Estimates for ideal, clean interfaces

Task: estimate the surrogate r2SCAN+rVV10 result for Cu2WS4(001) [I-42m] grown on SiO2(001) [I-42d].
Answer: interface separation energy 0.4 J m⁻²

Task: estimate the surrogate r2SCAN+rVV10 result for TmOI(001) [P4/nmm] grown on BaB2Se6(001) [Cmce].
Answer: interface separation energy 0.2 J m⁻²

Task: estimate the surrogate r2SCAN+rVV10 result for Pa-3 FeS2(100) on R-3m NaLuS2(10-14).
Answer: interface separation energy 0.93 J m⁻²

Q: What does surrogate r2SCAN+rVV10 give for PdTe(0001) [P63/mmc] grown on PtS2(0001) [P-3m1] (remark: this method failed a lab check: work of separation)?
A: The interface separation energy is 0.91 J m⁻².

Task: estimate the surrogate r2SCAN+rVV10 result for Mo(110) on BaO-terminated BaSnO3(001) (remark: this method failed a lab check: a work of adhesion's change between two substrates).
Answer: work of interfacial separation per unit area 1.07 J m⁻²

Q: What does surrogate r2SCAN+rVV10 give for SrO(100) [Fm-3m] grown on BaSnF6(10-10) [R-3]?
A: The interface separation energy is 0.51 J m⁻².

Task: estimate the surrogate r2SCAN+rVV10 result for PdSe2(001) [Pbca] grown on MgAl2O4(100) [Fd-3m].
Answer: interface separation energy 0.46 J m⁻²

Q: What does surrogate r2SCAN+rVV10 give for NiSb2(010) [Pnnm] grown on TbMg(111) [Pm-3m]?
A: The interface separation energy is 2.5 J m⁻².

Q: What does surrogate r2SCAN+rVV10 give for Al(111) [Fm-3m] grown on YbHg(110) [Pm-3m]?
A: The interface separation energy is 1.88 J m⁻².

Q: What does surrogate r2SCAN+rVV10 give for ZrW2(111) [Fd-3m] grown on Al(111) [Fm-3m]?
A: The interface separation energy is 4.45 J m⁻².

Task: estimate the surrogate r2SCAN+rVV10 result for Mo(100) [Im-3m] grown on VIr3(100) [Pm-3m].
Answer: interface separation energy 5.75 J m⁻²

Task: estimate the surrogate r2SCAN+rVV10 result for Y6WO12(11-20) [R-3] grown on NaBr(100) [Fm-3m].
Answer: interface separation energy 0.69 J m⁻²